Compound; Symmetry; System; Functional; Remark; Result
Mg4Pd4Pt5; I4/m; -; ML-r2SCAN meta-GGA; -; G 52 GPa
CaBP (1 0 1) surface; No. 62; -; ML-r²SCAN+rVV10; -; work function Φ 2.7 eV
ordered LiAs₀.₅P₀.₅ (1 1 1̄) surface; No. 14; -; ML-r²SCAN+rVV10; -; surface energy per unit area 0.5 J/m^2
Ta; No. 223; dilute O dopant; ML-r2SCAN meta-GGA; -; enthalpy of solution from the pure element -2.7 eV
Tl₃F₁₁ (1 0 1̄) surface; No. 14; -; ML-r2SCAN meta-GGA; -; surface energy per unit area 0.3 J/m^2
CaB₂C₄; No. 40; point defect Vac_Ca[0], Ca-rich chemical potentials; ML-r2SCAN meta-GGA; -; defect formation enthalpy ΔH_f 3.8 eV
AgAsCo₃O₁₂; No. 2; -; ML-HSE06 hybrid DFT; -; estimated band gap 1.5 eV
ZnTe/In₀.₃₇₅Al₀.₆₂₅As heterostructure on a (001) InAs substrate; -; -; ML-HSE06 + spin-orbit coupling; this method failed a lab check; barrier height for electrons going from ZnTe to In₀.₃₇₅Al₀.₆₂₅As -0.8 eV
Ti2InSn2Ge4; Amm2; (102) surface; ML-r2SCAN meta-GGA; -; surface energy per unit area 0.8 J/m^2
AlNi₄Zr; No. 216; -; ML-r2SCAN meta-GGA; -; G 73 GPa
ThCaN₂; No. 166; -; ML-r2SCAN meta-GGA; -; high-frequency dielectric constant ε_∞ 6.9
SrSiN₂; No. 14; point defect La_Sr; ML-r²SCAN with HSE06 band edges; further charges may be stable; (+/0) defect level above the top of the valence band 3.4 eV
Tl₃InSiRu; No. 6; -; ML-r2SCAN meta-GGA; -; B_0 38 GPa
Sn₄Zn₃CoEr₂; No. 115; -; ML-r2SCAN meta-GGA; -; B_0 76 GPa
FeCoPt4; P4/mmm; -; ML-r2SCAN meta-GGA; -; estimated band gap 0.0 eV
NaMgCoF6; Cm; -; ML-r²SCAN+U; -; enthalpy of formation -2.9 eV/atom
amorphous Y68As32 oxide; -; -; an ML model of a learned potential; -; dens. 4.8 g/cm³
a-Hf₄₇Te₃₀Se₂₃; -; -; ML-r²SCAN+rVV10; a learned potential made the glass; dens. 9.5 g/cm³
Sn₂CuCa (0 0 1) surface; No. 11; -; ML-r2SCAN meta-GGA; -; work function Φ 4.1 eV
ordered Ga₀.₈₇₅Al₀.₁₂₅P; No. 216; point defect Pᵢ; ML-r²SCAN+rVV10 with HSE06 band edges; further charges may be stable; (0/-) defect level above the top of the valence band 1.2 eV
NiWO4; P-1; Ni and W on each other's sites, charge: 0; ML-r2SCAN meta-GGA; -; total energy change on exchanging the positions of two nearby atoms 3.8 eV
Bi₂FeSc₆; No. 189; -; ML-r2SCAN meta-GGA; -; plasma frequency 1.7 eV
monolayer SnSe on Pb(100); -; -; ML-r²SCAN+rVV10; -; unrelaxed work of adhesion 0.5 J/m^2
MnAu4Zn3; P4/mmm; (104) surface; ML-r2SCAN meta-GGA; -; surface energy per unit area 1.0 J/m^2
BP (110) on top of CrN (100); -; -; ML-r²SCAN+rVV10; this method failed a lab check; work of separation 1.4 J/m^2
IrFe₉In₂HoNdSr₂ (101̄2) surface; No. 156; -; ML-r2SCAN meta-GGA; -; work function Φ 3.2 eV
a-Al₂O₃–Cr₃Zr interface; -; -; ML-r2SCAN meta-GGA; a learned potential made the glass; unrelaxed W_sep 3.0 J/m^2
BaPd2Au; Cmcm; -; ML-r2SCAN meta-GGA; -; G 26 GPa
Al₃ZrCN₃; No. 62; point defect Sc_C; ML-DD-RSH-CAM; further charges may be stable; (+/0) defect level above the top of the valence band 1.8 eV
amorphous Si52Ge12Te36; -; -; ML-r²SCAN with HSE06's shift; "a learned potential made the glass; this method failed a lab check"; estimated optical band gap E_g from the Tauc plot 0.9 eV
Ga₄Mn₆Sc₂Th₂C₅; No. 8; -; ML-r2SCAN meta-GGA; -; enthalpy of formation -0.4 eV/atom
Pt₂Ca₂Si; No. 15; -; ML-r²SCAN+rVV10; -; B_0 95 GPa